Approximate values from a learned model for known or invented materials (not first-principles results)

Calculations on KSrI₃ (space group Pnma, #62) with ML-r²SCAN+rVV10 yield a vibrational contribution to the free energy at 50 K of 11 meV/atom. Calculations on α-CaF₂(111) deposited on B1 magnesium oxide (100) with ML-r²SCAN+rVV10 with HSE06 band edges yield a conduction band discontinuity ΔEc (positive if higher in CaF₂) of -0.8 eV. With ML-r²SCAN+rVV10, we obtain for MnS₂ (space group R3m, #160) an estimated hydrostatic deformation potential of the lowest direct gap (dE/d ln V) of 0.9 eV. Calculations on Ag₂HgF₆ (space group P2₁/c, #14) (at T = 300 K) with ML-DFT (r2SCAN) yield a κL at 100 nm grain size of 1.1 W m⁻¹ K⁻¹. With ML-r²SCAN+rVV10, we obtain for orthorhombic copper germanide (100) grown on cubic boron arsenide (110) a minimum interfacial distance of 2.1 Å. Calculations on Tl₃SbS₃ (space group R3m, #160) with ML-r²SCAN+rVV10 and r²SCAN yield a maximum harvesting FOM (e31,f)²/(ε_0ε_r) of 0.2 GPa. Calculations on Ba₂InSbSe₅ (space group Cmc2₁, #36) (at T = 300 K) with ML-r²SCAN+rVV10 yield a coherence contribution to lattice thermal conductivity in percent of 19. With ML-r²SCAN+rVV10, we obtain for tetragonal Ta₄N₅(100) grown on monoclinic yttrium disilicate (110) a minimum interfacial distance of 2.1 Å.